Machine-learning estimates, not calculations

P21/c Co2Al9 (001) on a P4/mmm CuAu (001) substrate was studied in ML-predicted r²SCAN+rVV10, where its work of separation equals 3.42 J m-2.
Fm-3m TaC(100) on Cmmm Ta5B6(010) was studied in ML-predicted r²SCAN+rVV10, where its work of separation equals 5.2 J m-2.
Within ML-predicted r²SCAN+rVV10, P4/mmm FePd (001) on an I4/mcm AgAuF4 (110) substrate (remark: this method failed a lab check: work of separation) is found to have a work of separation of 3 J m-2.
I4/mmm Ba3In2O6 (001) on a R-3m AgInO2 (01-12) substrate was studied in ML-predicted r²SCAN+rVV10, where its work of separation equals 0.88 J m-2.
Within ML-predicted r²SCAN+rVV10, P-3m1 HfS2 (0001) on a R-3m Ca2Pt3O8 (0001) substrate is found to have a work of separation of 0.57 J m-2.
Within ML-predicted r²SCAN+rVV10, Pmmn Cu3Ge (001) on a Pnma HfSi (210) substrate is found to have a work of separation of 2.31 J m-2.
Within ML-predicted r²SCAN+rVV10, P-3m1 MgI2 (01-11) on a Pbcm TlF (001) substrate is found to have a work of separation of 0.39 J m-2.
Within ML-predicted r²SCAN+rVV10, Pm-3m YMg (111) on a Pm-3m TmIn3 (100) substrate is found to have a work of separation of 2.32 J m-2.
Im-3m Fe (110) on a R-3m RbTbS2 (10-14) substrate was studied in ML-predicted r²SCAN+rVV10 (remark: this method failed a lab check: work of separation), where its work of separation equals 1.57 J m-2.
Within ML-predicted r²SCAN+rVV10, P212121 BeO2H2 (011) on a Pnma Ca2Ge (001) substrate is found to have a work of separation of 0.73 J m-2.
P63/mmc MnAs (10-10) on a Fm-3m Al (100) substrate was studied in ML-predicted r²SCAN+rVV10, where its work of separation equals 1.55 J m-2.
Pt(001) on Bi2O3(−101) (bismite structure) was studied in ML-predicted r²SCAN+rVV10 (remark: this method failed a lab check: a work of adhesion's change between two substrates), where its work of separation equals 1.29 J m-2.
I-4m2 KGa3 (112) on an I4/mmm K2UO4 (001) substrate was studied in ML-predicted r²SCAN+rVV10, where its work of separation equals 0.51 J m-2.
Within ML-predicted r²SCAN+rVV10, Fm-3m Ca(111) on Pmmn RuB2(100) is found to have a work of separation of 2.5 J m-2.
Fd-3m MgCu2 (100) on a P63/m Nb3Se4 (10-10) substrate was studied in ML-predicted r²SCAN+rVV10, where its work of separation equals 1.49 J m-2.
Within ML-predicted r²SCAN+rVV10, P4/mmm CuAu (110) on a Cmce CoGe2 (201) substrate is found to have a work of separation of 2.41 J m-2.
Within ML-predicted r²SCAN+rVV10, P6/mmm TiB2(10-12) on F-43m BP(110) (remark: this method failed a lab check: work of separation) is found to have a work of separation of 2.66 J m-2.
Fd-3m HfW2(100) on P63/mmc LiO(0001) was studied in ML-predicted r²SCAN+rVV10 (remark: this method failed a lab check: work of separation), where its work of separation equals 8.2 J m-2.
Within ML-predicted r²SCAN+rVV10, R-3 ZnTiO3(10-14) on Pca21 ZrO2(110) is found to have a work of separation of 1.99 J m-2.
R-3c Ti2O3 (0001) on a Fm-3m Au (111) substrate was studied in ML-predicted r²SCAN+rVV10, where its work of separation equals 2.32 J m-2.
P-6m2 WN(10-10) on I4/mcm Ba3TiS5(001) was studied in ML-predicted r²SCAN+rVV10 (remark: this method failed a lab check: work of separation), where its work of separation equals 1.18 J m-2.
Within ML-predicted r²SCAN+rVV10, F-43m CdSe (111)A on a P-3m1 MgAl2C2 (0001) substrate is found to have a work of separation of 0.56 J m-2.
I4/m Hf5Te4 (100) on a P-3m1 PdTe2 (0001) substrate was studied in ML-predicted r²SCAN+rVV10, where its work of separation equals 0.72 J m-2.
Within ML-predicted r²SCAN+rVV10, P42/mnm IrO2 (101) on a Fm-3m Pt (110) substrate is found to have a work of separation of 2.55 J m-2.